# Properties predicted by machine learning for materials that may not exist (not calculations)

Nd₃Si₂O₇Br₃ (space group P2₁, monoclinic) | ML-r2SCAN shifted to the HSE06 gap | birefringence at long wavelengths 0.025
PdRu₃B₃ (space group Cmcm, orthorhombic) | ML-r2SCAN | width of hyperbolic range 0.00 eV
ScAu2SiB (space group I4mm) | ML-r2SCAN | unscreened plasma energy of free electrons 5.4 eV
CuIr2O5 (space group P2/m) | ML-r2SCAN | cohesive energy with spin-orbit coupling 4.7 eV/atom
Ga₂O₅P (space group P-1, triclinic) | ML-r2SCAN | strongest infrared line's intensity 1067 km/mol
FeLa₆Br₁₀ (space group P4₁, tetragonal) | ML-r2SCAN+rVV10 shifted to the HSE06 gap | refractive index at 589 nm (across c) 2.7
C₂H₁₂Fe₂N₂O₁₀Mg₂ (space group P2₁/c, monoclinic) | ML-r2SCAN+U+rVV10 | estimated least direct gap slope with log volume 0.2 eV
NaN₄C₁₂B (space group Cc, monoclinic) | ML-r2SCAN | estimated least direct gap 0.8 eV